Neural-network predictions for real and hypothetical materials (not first-principles results):

compound  symmetry  theory  result
LiHoGeO4  Pnma  ML-DFT (r2SCAN)  optical permittivity ε_opt 3.2
GaPON2  P2_1  ML-DFT (r2SCAN)  optical permittivity ε_opt 3.6
Ba3PoO6  Imm2  ML-hybrid DFT (HSE06)  optical permittivity ε_opt 3.7
BaGeTeO6  P312  ML-hybrid DFT (HSE06)  optical permittivity ε_opt 3.1
Ba3Mg5Nb5Ir2O24  P2_1/c  ML-DFT (r2SCAN)  ε_elec from r2SCAN 5.8
anti-Ruddlesden-Popper Na4OI2  -  ML-hybrid DFT (HSE06)  optical permittivity ε_opt 3.1
CdP2  I4122  ML-DFT (r2SCAN)  optical permittivity ε_opt 10
Na2TiS3  R-3  ML-hybrid DFT (HSE06)  optical permittivity ε_opt 6.3
Ca2Zn2SiTe2S3  R3m  ML-DFT (r2SCAN)  ε_elec from r2SCAN 7.1
strontium tetraphosphate  P2_1/m  ML-DFT (r2SCAN)  ε_elec from r2SCAN 2.6
Ga6Co3MoSe5S9  P1  ML-hybrid DFT (HSE06)  optical permittivity ε_opt 6.8
CaAgGaF6  P42nm  ML-hybrid DFT (HSE06)  optical permittivity ε_opt 2.1
BaPbTeIF  P4/nmm  ML-DFT (r2SCAN)  optical permittivity ε_opt 7.0
LiLuH4  Pnma  ML-hybrid DFT (HSE06)  optical permittivity ε_opt 4.6
Al2InGa6Sb9  Cc  ML-r2SCAN and r2SCAN+rVV10  optical permittivity ε_opt 14
Sr2RhTaO6  P6_3/mmc  ML-DFT (r2SCAN)  optical permittivity ε_opt 5.5
SSe5  C2  ML-r2SCAN and r2SCAN+rVV10  optical permittivity ε_opt 9
SmHfO4  P-1  ML-DFT (r2SCAN)  ε_elec from r2SCAN 4.3
Mg2Ti3O8  C2/m  ML-hybrid DFT (HSE06)  optical permittivity ε_opt 4.2
Ba8Sc4MoSe3O24  Fmmm  ML-hybrid DFT (HSE06)  optical permittivity ε_opt 4.5
HP2O3  P1  ML-DFT (r2SCAN)  optical permittivity ε_opt 3.0
CsRb2InAs2  Ibam  ML-DFT (r2SCAN)  ε_elec from r2SCAN 6.6
Ga3VO6  C2/m  ML-r2SCAN+U and HSE06  optical permittivity ε_opt 3.7
ZnRh2SiS6  P21/c  ML-DFT (r2SCAN)  ε_elec from r2SCAN 10